Surrogate-model predictions

1. P42/mnm IrO2(101) on Pnma PdGe(111): estimated r2SCAN+rVV10 work of separation 2.3 J/m²
2. yttrium hexaboride (110) (Pm-3m)/V3B2 (110) (P4/mbm) stack: estimated r2SCAN+rVV10 work of separation 4.6 J/m²
3. Nb3Te (110) (Pm-3n)/antimony telluride (0001) (R-3m) stack: estimated r2SCAN+rVV10 (remark: this method failed a lab check: work of separation) work of separation 2.5 J/m²
4. Co2MnSi (211) (Fm-3m)/germanium monosulfide (100) (Pnma) stack: estimated r2SCAN+rVV10 (remark: this method failed a lab check: work of separation) work of separation 1.5 J/m²
5. TiN(001) on NbN(001) (rock salt structure): estimated r2SCAN+rVV10 (remark: this method has passed no lab check, and failed one on pairs that react) work of separation 1.2 J/m²
6. titanium hydride (112) (I4/mmm)/erbium (0001) (P63/mmc) stack: estimated r2SCAN+rVV10 work of separation 2.6 J/m²
7. Cmc21 MoP2(010) on P63mc ZnO(10-10): estimated r2SCAN+rVV10 (remark: this method failed a lab check: work of separation) work of separation 1.4 J/m²
8. YGe3 (010) (Cmcm)/ScPt3 (100) (Pm-3m) stack: estimated r2SCAN+rVV10 work of separation 4 J/m²